ML estimates for materials that may not exist (not first-principles results):

| crystal | symmetry | system | method | remark | result |
|---|---|---|---|---|---|
| zinc-blende SeSr | - | Vac_Sr, growth conditions giving the lowest defect formation energy | ML-r2SCAN with HSE06 band edges | further charges may be stable | formation energy with Fermi level in mid gap 2.19 eV |
| Ca2BiTaO6 | P21/m | - | ML-DFT-r2SCAN | - | energy of formation -2.78 eV/atom |
| NiPr2Zn | Pbcm | - | ML-DFT-r2SCAN | - | shear modulus 15.5 GPa |
| tetragonal Ca4As2O (001) on top of hexagonal Ti3AlC2 (0001) | - | - | ML-r2SCAN+rVV10 | this method failed a lab check | work of separation 1.82 J/m² |
| YCuOSe | P4/nmm | (101) surface | ML-DFT-r2SCAN | - | surface energy 0.80 J/m2 |
| face-centered cubic Pt | - | single nickel impurity atom | ML-DFT-r2SCAN | - | heat of solution from its element -0.39 eV |
| Cr4Fe3Li3O18Te2 | P-1 | - | ML-DFT-r2SCAN | - | hole mass 10.3 m_e |
| AsMgPtV2 | P4/nmm | - | ML-DFT-r2SCAN | - | energy of formation -0.58 eV/atom |